Estimated by a model fitted to DFT

We ran ML-predicted r²SCAN+rVV10 on Pm-3n V3Sb(110) on Fm-3m Na2O(110) (remark: this method failed a lab check: work of separation) and found that its work of separation is 2.47 J/m².

We ran ML-predicted r²SCAN+rVV10 on the Pt (100) [Fm$\bar{3}$m]/LiI (100) [Fm$\bar{3}$m] interface (remark: this method failed a lab check: work of separation) and found that its work of separation is 1.11 J/m².

We ran ML-predicted r²SCAN+rVV10 on P4/mmm CuAu(101) on P4/mmm Ba2Nb5O9(001) and found that its work of separation is 1.48 J/m².

We ran ML-predicted r²SCAN+rVV10 on the Ti$_2$O (0001) [P$\bar{3}$m1]/Cs$_2$S$_3$ (110) [Cmc2$_1$] interface (remark: this method failed a lab check: work of separation) and found that its work of separation is 1.45 J/m².

When the BaMoO$_3$ (110) [Pm$\bar{3}$m]/CdGeAs$_2$ (100) [I$\bar{4}$2d] interface is calculated with ML-predicted r²SCAN+rVV10 (remark: this method failed a lab check: work of separation), the work of separation is 0.8 J/m².

We ran ML-predicted r²SCAN+rVV10 on F-43m CdS(110) on C2/m As2Te3(001) and found that its work of separation is 0.29 J/m².

We ran ML-predicted r²SCAN+rVV10 on the NbB$_2$ (11$\bar{2}$0) [P6/mmm]/BaPd (010) [Cmcm] interface and found that its work of separation is 1.73 J/m².

When the SrPd$_5$ (0001) [P6/mmm]/W$_5$Si$_3$ (101) [I4/mcm] interface is calculated with ML-predicted r²SCAN+rVV10, the work of separation is 4.13 J/m².

When Co(0001) on NiGe(111) (MnP structure) is calculated with ML-predicted r²SCAN+rVV10 (remark: this method has passed no lab check, and failed one on pairs that react), the work of separation is 3.4 J/m².

When the MgTe (11$\bar{2}$0) [P6$_3$mc]/BiAlO$_3$ (11$\bar{2}$0) [R3c] interface is calculated with ML-predicted r²SCAN+rVV10, the work of separation is 0.99 J/m².

We ran ML-predicted r²SCAN+rVV10 on the CdZnTe$_2$ (100) [P$\bar{4}$m2] [zincblende (110)]/Th$_3$P$_4$ (110) [I$\bar{4}$3d] interface and found that its work of separation is 0.9 J/m².

When the V (100) [Im$\bar{3}$m]/AlInP$_2$ (100) [P$\bar{4}$m2] [zincblende (110)] interface is calculated with ML-predicted r²SCAN+rVV10 (remark: this method failed a lab check: work of separation), the work of separation is 3.22 J/m².